1. delafossite PtCoO$_2$(0001) grown on tetragonal HfO$_2$(101), coincidence cell 2: ML-r2SCAN+rVV10 interface dipole 0.3 eV